Q: What does ML-r2SCAN+rVV10 give for amorphous Si75Ta25 oxynitride with 74% N (remark: a learned potential made the glass)?
A: The formation energy per atom (E_form) is -1.54 eV atom⁻¹.

Q: What does ML-r2SCAN+D3 give for gallium-germanium-tellurium-selenium-sulfur glass (6 at.% Ga, 29 at.% Ge, 8 at.% Te, 15 at.% Se and 42 at.% S) (remark: a learned potential made the glass)?
A: The estimated E_g excluding tail states is 1.72 eV.